Surrogate-model predictions

ML-HSE06 run on beta-gallium oxide, Nb_Ga-Cuᵢ complex finished: association energy (positive means attraction) for Nb_Ga•• + Cuᵢ• ⇌ (Nb_Ga–Cuᵢ)••• = -0.49 eV
ML-predicted HSE06 run on 4H-silicon carbide, B_Si-H_Si complex finished: association energy (positive means attraction) for Fermi level in the middle of the gap = -0.08 eV
surrogate HSE06 run on IGZO (InGaZnO₄) [P2/m, #10], F_O-Ti_In complex, ordered alloy finished: association energy (positive means attraction) for F_O• + Ti_In• ⇌ (F_O–Ti_In)•• = -0.26 eV
surrogate HSE06 run on rutile TiO2 [P42/mnm], Nb on Ti's site next to Te on O's site finished: association energy (positive means attraction) for Nb_Ti• + Te_O× ⇌ (Nb_Ti–Te_O)• = 0.03 eV
ML-estimated HSE06 run on wurtzite ZnO [P63mc], Re on Zn's site next to interstitial Li finished: association energy (positive means attraction) for Re_Zn•• + Liᵢ• ⇌ (Re_Zn–Liᵢ)••• = -0.98 eV
surrogate HSE06 run on calcium fluoride (CaF₂) [Fm-3m, #225], Ni_Ca-Kᵢ complex finished: association energy (positive means attraction) for neutral defects = 3.94 eV
estimated HSE06 run on zircon-type hafnium silicate, La_Hf-Cᵢ complex finished: association energy (positive means attraction) for neutral defects = 3.82 eV
surrogate HSE06 run on aluminum nitride (AlN), As_Al-As_N complex finished: association energy (positive means attraction) for As_Al′′ + As_N× ⇌ (As_Al–As_N)′′ = 1.21 eV
ML-predicted HSE06 run on 2H-tungsten diselenide [P6₃/mmc, #194], C_W-N_Se complex finished: association energy (positive means attraction) for C_W× + N_Se× ⇌ (C_W–N_Se)× = -0.21 eV
estimated HSE06 run on monoclinic hafnium oxide [P2₁/c, #14], Cu_Hf-Hf_O complex finished: association energy (positive means attraction) for neutral defects = 9.26 eV
ML-HSE06 run on ordered Hf₀.₅Zr₀.₅O₂ [Pc, #7], Ta_Hf-Cᵢ complex, ordered alloy finished: association energy (positive means attraction) for Ta_Hf• + Cᵢ′′ ⇌ (Ta_Hf–Cᵢ)′ = 1.02 eV
ML-estimated HSE06 run on h-boron nitride, Be_B-Hf_B complex finished: association energy (positive means attraction) for Fermi level at the valence band maximum = 0.9 eV
estimated HSE06 run on diamond cubic Si [Fd-3m], interstitial Cr next to interstitial F finished: association energy (positive means attraction) for Crᵢ• + Fᵢ′ ⇌ (Crᵢ–Fᵢ)× = 1.06 eV
surrogate HSE06 run on alpha-tin monoxide, fluorine-on-oxygen substitution complexed with an interstitial vanadium atom finished: association energy (positive means attraction) for Fermi level at the conduction band minimum = -0.09 eV
surrogate HSE06 run on gallium arsenide (GaAs), F_As-Zn_Ga complex finished: association energy (positive means attraction) for F_As× + Zn_Ga′ ⇌ (F_As–Zn_Ga)′ = 0.5 eV
ML-estimated HSE06 run on α-Al2O3 [R-3c], C on O's site next to interstitial Cu finished: association energy (positive means attraction) for Fermi level in the middle of the gap = 1.69 eV
ML-HSE06 run on zinc-blende BAs, Zn on B's site next to a vacancy of As finished: association energy (positive means attraction) for Zn_B′ + V_As• ⇌ (Zn_B–V_As)× = 2.21 eV
estimated HSE06 run on cubic yttrium oxide [Ia-3, #206], N_O-Sn_Y complex finished: association energy (positive means attraction) for N_O′ + Sn_Y• ⇌ (N_O–Sn_Y)× = 1.15 eV
ML-predicted HSE06 run on germanium (Ge), O_Ge-Oᵢ complex finished: association energy (positive means attraction) for O_Ge• + Oᵢ× ⇌ (O_Ge–Oᵢ)• = 1.03 eV
ML-estimated HSE06 run on tungstenite (tungsten disulfide) [P6₃/mmc, #194], Al_W-Fe_W complex finished: association energy (positive means attraction) for Fermi level at the valence band maximum = 0.05 eV
ML-HSE06 run on cubic indium oxide, Sc_In-Sn_In complex finished: association energy (positive means attraction) for Sc_In× + Sn_In• ⇌ (Sc_In–Sn_In)• = 0.03 eV
ML-estimated HSE06 run on rutile germanium dioxide, Si_Ge-Liᵢ complex finished: association energy (positive means attraction) for neutral defects = 0.08 eV
ML-estimated HSE06 run on 2H-MoS2 [P63/mmc], O on S's site next to Te on S's site finished: association energy (positive means attraction) for Fermi level at the valence band maximum = 0.15 eV
surrogate HSE06 run on rutile tin dioxide, Mn_Sn-N_O complex finished: association energy (positive means attraction) for Mn_Sn× + N_O× ⇌ (Mn_Sn–N_O)× = 0.29 eV